Values estimated by a neural network for known or invented materials (not simulated directly):

We ran ML-HSE06 on a learned potential's paths on Sr$_{\mathrm{i}}$ diffusion in SrAl$_2$O$_4$ (P6$_3$22) (ion charge: 2, path: the easiest) and found that its migration barrier is 1.10 eV. When Ag migration by the interstitial mechanism in CsAgC2 (P42/mmc) (charge: 2, path: the easiest) is calculated with ML-r²SCAN on a learned potential's paths, the migration barrier is 0.28 eV. When Mg migration by the vacancy mechanism in MgVSiO5 (Cc) (charge: 3, path: the easiest) is calculated with ML-r²SCAN+U on a learned potential's paths, the migration barrier is 1.82 eV. When N vacancy (V$_{\mathrm{N}}$) diffusion in Ti$_4$ZrN$_3$ (Pm$\bar{3}$m) (path: the easiest) is calculated with ML-r²SCAN on a learned potential's paths, the migration barrier is 3.24 eV. We ran ML-r²SCAN on a learned potential's paths on Al vacancy (V$_{\mathrm{Al}}$) diffusion in InAl$_3$O$_6$ (P$\bar{1}$) (ion charge: 3, path: the easiest) and found that its migration barrier is 2.01 eV. When W vacancy (V$_{\mathrm{W}}$) diffusion in Ge$_3$WN$_6$ (P3m1) (ion charge: 3, path: the easiest) is calculated with ML-HSE06 on a learned potential's paths, the migration barrier is 2.98 eV. We ran ML-r²SCAN+rVV10 on a learned potential's paths on Se vacancy (V$_{\mathrm{Se}}$) diffusion in AuSe$_2$ (P$\bar{3}$m1) (path: the easiest) and found that its migration barrier is 0.98 eV. We ran ML-r²SCAN on a learned potential's paths on Si migration by the interstitial mechanism in Pt2Si3 (P-3m1) (path: the easiest) and found that its migration barrier is 0.66 eV. When Zr$_{\mathrm{i}}$ diffusion in Zr$_5$NbC$_6$ (C2/m) (path: the easiest) is calculated with ML-r²SCAN on a learned potential's paths, the migration barrier is 1.30 eV. We ran ML-r²SCAN on a learned potential's paths on N vacancy (V$_{\mathrm{N}}$) diffusion in Hf$_3$N$_4$ (Pnma) (ion charge: -3, path: the easiest) and found that its migration barrier is 1.72 eV. We ran ML-HSE06 on a learned potential's paths on Sc vacancy (V$_{\mathrm{Sc}}$) diffusion in ScAsO$_4$ (I4$_1$/amd) (ion charge: 3, path: the easiest) and found that its migration barrier is 2.00 eV. We ran ML-HSE06 on a learned potential's paths on Se migration by the vacancy mechanism in HfMg3Fe4Se6O5 (P43) (charge: -2, path: the easiest) and found that its migration barrier is 1.00 eV.